Learned estimates of DFT results (not simulated directly).

WGe₃O₉ (C2/c, #15)
functional: ML-HSE06
ε∞: 3.31

LaTaS₄ (I4₁/amd, #141)
functional: ML-r2SCAN+rVV10 and PBEsol+U
ε∞: 6.18

SbMoO₄ (Pnc2, #30)
functional: ML-r2SCAN+U and HSE06
ε∞: 6.17

C₁₄H₁₂Cl₂N₂O₂Os (C2/c, #15)
functional: ML-r2SCAN and r2SCAN+rVV10
ε∞: 3.29

GdY8Ga3O18 (P-31m)
functional: ML-HSE06
ε∞: 3.63

Bi₂Cu₂O₅ (Iba2, #45)
functional: ML-r2SCAN and r2SCAN+rVV10
ε∞: 6.76

PaFeSiGeO₈ (P1̄, #2)
functional: ML-HSE06
ε∞: 3.85

BiWSbO6 (Pca21)
functional: ML-HSE06, on the structure from r2SCANh
optical dielectric constant ε∞ calculated with HSE06: 5.18